Surrogate-model predictions for known or invented materials (not simulated directly).

Compound; Theory; Remark; Result
junction between In0.625Ga0.375As0.125P0.875 and Al0.25Ga0.75As, pseudomorphic on GaAs(001); ML-HSE06 + SOC; this method failed a lab check; conduction band step from In0.625Ga0.375As0.125P0.875 to Al0.25Ga0.75As 0.22 eV
junction between Al0.8125Ga0.1875As and AlP, pseudomorphic on GaAs0.8125Sb0.1875(001); ML-HSE06 + SOC; this method failed a lab check; conduction band step from Al0.8125Ga0.1875As to AlP -0.52 eV
junction between AlSb and Cd0.125Mg0.875Te, pseudomorphic on Zn0.25Cd0.75Se(001); ML-HSE06 + SOC; this method failed a lab check; conduction band step from AlSb to Cd0.125Mg0.875Te 0.08 eV
junction between In0.1875Al0.125Ga0.6875As and GaAs0.6875Sb0.3125, pseudomorphic on GaSb(001); ML-HSE06 + SOC; this method failed a lab check; conduction band step from In0.1875Al0.125Ga0.6875As to GaAs0.6875Sb0.3125 0.07 eV
junction between In0.1875Al0.8125As and In0.875Al0.125As0.0625P0.9375, pseudomorphic on In0.9375Ga0.0625P(110); ML-HSE06 + SOC; this method failed a lab check; conduction band step from In0.1875Al0.8125As to In0.875Al0.125As0.0625P0.9375 -0.41 eV
junction between InAs0.4375P0.5625 and Al0.125Ga0.875Sb, pseudomorphic on GaP(001); ML-HSE06 + SOC; this method failed a lab check; conduction band step from InAs0.4375P0.5625 to Al0.125Ga0.875Sb 0.26 eV
ZnTe/In0.9375Al0.0625As on Zn0.125Cd0.875Se(001); ML-HSE06 + SOC; this method failed a lab check; conduction band step from ZnTe to In0.9375Al0.0625As -1.49 eV
junction between In0.1875Ga0.8125N and Al0.125Ga0.875N, pseudomorphic on Al0.8125Ga0.1875N(0001); ML-HSE06 + SOC; this method failed a lab check; conduction band step from In0.1875Ga0.8125N to Al0.125Ga0.875N 0.74 eV
junction between AlAs0.125Sb0.875 and ZnTe, pseudomorphic on GaSb(001); ML-HSE06 + SOC; this method failed a lab check; conduction band step from AlAs0.125Sb0.875 to ZnTe 0.10 eV
junction between AlAs0.5Sb0.5 and Zn0.5Mg0.5S0.25Te0.75, pseudomorphic on GaSb(001); ML-HSE06 + SOC; this method failed a lab check; conduction band step from AlAs0.5Sb0.5 to Zn0.5Mg0.5S0.25Te0.75 0.15 eV
junction between In0.6875Ga0.3125As0.25P0.75 and Al0.1875Ga0.8125As, pseudomorphic on In0.4375Al0.5625P(001); ML-HSE06 + SOC; this method failed a lab check; conduction band step from In0.6875Ga0.3125As0.25P0.75 to Al0.1875Ga0.8125As 0.27 eV
junction between AlAs0.125P0.8125Sb0.0625 and In0.1875Al0.8125As, pseudomorphic on GaAs0.875Sb0.125(001); ML-HSE06 + SOC; this method failed a lab check; conduction band step from AlAs0.125P0.8125Sb0.0625 to In0.1875Al0.8125As 0.51 eV